In place of calculations or measurements, all entries below give a machine-learned model's estimate of what the named method would yield. Some random noise has been added.

With exchange and correlation described by ML-r2SCAN, the segregation energy (best interface site versus semiconductor bulk, negative values favour pile-up) for In on a host lattice site located at the Ge(111)/TaSi2 boundary (remark: an idealized interface) is about -0.72 eV.
For the interface segregation energy for an interstitial Ru atom where V2B3 (relaxed from COD 1510956) meets Si(001) (remark: an idealized interface), the ML-r2SCAN value is about -2.9 eV.
Turning to the Se_Si substitutional defect at the interface of Si(110) with an overlayer of ScGe (remark: an idealized interface), the ML-r2SCAN segregation energy (energy change on moving the dopant from inside the semiconductor to its most stable interface site) amounts to about -3.2 eV.
For the Zr_i defect at the plane of contact between Nb and Si(110) (remark: an idealized interface), ML-r2SCAN gives the segregation energy (energy change on moving the dopant from inside the semiconductor to its most stable interface site) as -2.7 eV.
ML-r2SCAN | one N atom in an interstitial position at the interface of BaGe6 on Si(110) (remark: an idealized interface) | interface segregation energy | -1.6 eV
In ML-r2SCAN, the segregation energy (negative when the best interface site is more stable than a site inside the semiconductor) associated with ErAs on Si(001) with Al at a site normally held by Si at the interface (remark: an idealized interface) is -1.23 eV.
For a system consisting of the Zn_i defect at the junction of Ni3Ge (Cu3Au type) and Si(111) (remark: an idealized interface), the ML-r2SCAN segregation energy (dopant energy at the best interface site minus that inside the semiconductor) is about -2.3 eV.
The ML-r2SCAN result for the interface segregation energy of an interface between Y3Si5 (AlB2 type with ordered vacancies) and Ge(111) containing one B atom in an interstitial position (remark: an idealized interface) is -3.4 eV.
Here the segregation energy per dopant atom for Ru at an interstitial site at the interface that Si(110) forms with YZn3 (remark: an idealized interface) is given by ML-r2SCAN as about -2.21 eV.
For the interface segregation energy (referenced to the dopant inside the semiconductor, negative if the best interface site attracts it) for Be on a host lattice site at the buried interface of amorphous ScTaO4-covered SiGe(001) (remark: an idealized interface; a learned potential made the glass), the ML-r2SCAN value is -1.0 eV.
Turning to the Ru_i defect where ZrIr2 (relaxed from COD 1522490) meets SiGe(001) (remark: an idealized interface), the ML-r2SCAN interface segregation energy (lowest-energy interface site minus semiconductor bulk site) amounts to -2.52 eV.
Evaluating the segregation energy (final minus initial energy as the dopant leaves the semiconductor interior for the best interface site) for an interstitial H atom where Os (hcp) meets Si(111) (remark: an idealized interface) with ML-r2SCAN gives about -0.2 eV.
Evaluating the solute segregation energy (energy with the dopant at its preferred interface site less that with it in the semiconductor) for an extra Nb atom between lattice sites at the interface that Ge(001) forms with Ti5Ge3 (remark: an idealized interface) with ML-r2SCAN gives -3.9 eV.
Entry for a single C atom replacing Si at the interface of Si(001) with an overlayer of amorphous AlO1.29N0.14 (remark: an idealized interface; a learned potential made the glass): ML-r2SCAN bulk-to-interface transfer energy (dopant energy at the best interface site minus that in the semiconductor) = about 0.0 eV.
Checked the ML-r2SCAN segregation energy (minimum dopant energy over interface sites minus its energy within the semiconductor) for an extra Na atom between lattice sites at the interface between V4As3 and Si(111) (remark: an idealized interface) and got -1.18 eV.
